Machine-learning estimates, not calculations

Task: estimate the surrogate r2SCAN+rVV10 result for a film of cubic NbN (100) on rhombohedral RbHoSe₂ (10-14) (remark: this method failed a lab check: work of separation).
Answer: work per unit area to separate the interface into two free surfaces 0.8 J/m²

Task: estimate the surrogate r2SCAN+rVV10 result for a film of cubic NbO (100) on hexagonal WC (10-11).
Answer: work per unit area to separate the interface into two free surfaces 4.4 J/m²